Output of a DFT surrogate for possibly hypothetical materials:

ML-r²SCAN run on triclinic SrBi6O4(PO4)4 in No. 2 finished: bulk modulus = 68 GPa
ML-r2SCAN+rVV10 run on tetragonal copper manganese indium selenide (CuMnInSe3) in No. 81 finished: bulk modulus = 59 GPa
ML-r²SCAN run on monoclinic Mg-Pd-Ni compound MgPd2Ni2 in No. 15 finished: bulk modulus = 143 GPa
ML-r2SCAN+rVV10 run on C6H8N2O6 in P-1 finished: bulk modulus = 22 GPa